Estimates for ideal, clean interfaces

Co₂FeAl(111) on a TaRu(101) substrate by ML-estimated r2SCAN+rVV10 → ideal work of separation 4.5 J/m²
N-ended tungsten carbide-type TaN(0001) covered by Ni(001) by ML-estimated r2SCAN+rVV10 (remark: this method has passed no lab check, and failed one on pairs that react) → ideal work of separation 4.1 J/m²
I4/mmm TiH2(101) on Fm-3m NaCl(110) by ML-estimated r2SCAN+rVV10 (remark: this method failed a lab check: work of separation) → ideal work of separation 0.4 J/m²
TaSi₂(0001) on a GaSb(111)A substrate by ML-estimated r2SCAN+rVV10 (remark: this method failed a lab check: work of separation) → ideal work of separation 1.6 J/m²
Cd(0001) on a cubic ZrO₂(110) substrate by ML-estimated r2SCAN+rVV10 (remark: this method failed a lab check: work of separation) → ideal work of separation 0.7 J/m²
I4/mcm Ni2B(101) on Pnma YScO3(100) by ML-estimated r2SCAN+rVV10 (remark: this method failed a lab check: work of separation) → ideal work of separation 1.8 J/m²
CuSe₂(001) on a cubic ZrO₂(111) substrate by ML-estimated r2SCAN+rVV10 (remark: this method failed a lab check: work of separation) → ideal work of separation 0.5 J/m²
PtTe₂(0001) on a CaMg₂Bi₂(0001) substrate by ML-estimated r2SCAN+rVV10 (remark: this method failed a lab check: work of separation) → ideal work of separation 0.5 J/m²
ZnWO₄(010) covered by NiAl(110) by ML-estimated r2SCAN+rVV10 (remark: this method failed a lab check: a work of adhesion's change between two substrates) → ideal work of separation 1 J/m²
SnF₃(100) on a K₂S(111) substrate by ML-estimated r2SCAN+rVV10 → ideal work of separation 0.4 J/m²
YbIn(111) on a LuIr₂(111) substrate by ML-estimated r2SCAN+rVV10 → ideal work of separation 3.3 J/m²
MgAg(100) on a BaMoO₃(100) substrate by ML-estimated r2SCAN+rVV10 → ideal work of separation 1.7 J/m²
Pm-3n Mo3Si(100) on Pm-3n V3Si(100) by ML-estimated r2SCAN+rVV10 → ideal work of separation 5.3 J/m²
Pt₃Te₄(0001) on a Ga₇Te₁₀(01-12) substrate by ML-estimated r2SCAN+rVV10 (remark: this method failed a lab check: work of separation) → ideal work of separation 0.4 J/m²
Im-3 IrAs3(110) on I-42m Cu2HgSiTe4(110) by ML-estimated r2SCAN+rVV10 → ideal work of separation 1.8 J/m²
PtP₂(100) on a ZnFe₂O₄(100) substrate by ML-estimated r2SCAN+rVV10 → ideal work of separation 2.3 J/m²